Estimates, from a fitted model

For each compound: ML-estimated dielectric constant; ML-estimated θ_D [K]; ML-estimated average volume per atom [Å³]; ML-estimated ΔH_f [eV/atom]
R-3m Ba3CrTa3O12 is 23.0 384 13.89 -3.19
Ca6Nb2Sc2Ta2O19 is 33.9 530 12.35 -3.41
Er3Mn2ClO8 is 15.9 393 12.73 -3.04
Ca2Sr(BO3)2 is 9.6 459 12.41 -3.20
HfCo3O5 is 14.6 449 10.74 -2.09
NdCuTe2ClO6 is 11.6 272 16.62 -1.74
AlP(TeO4)2 is 12.5 370 13.11 -2.03
Sr2Ba2EuCu3O8 is 20.0 365 14.49 -2.35
BiFeS3 is 32.1 225 21.8 -0.43
K2EuPWS8 is 9.6 194 25.5 -1.13
Ca6Mn2Cu3Si6O25 is 9.8 473 12.58 -2.80
Rb7Mg3Pd2F17 is 5.6 326 16.19 -3.00
NaK2BO3 is 8.4 367 14.70 -2.22
BeGaSiO4(OH) is 7.0 685 9.18 -2.56
EuSeO4 is 10.1 318 14.06 -2.12
SbVO5 is 9.9 404 13.83 -1.92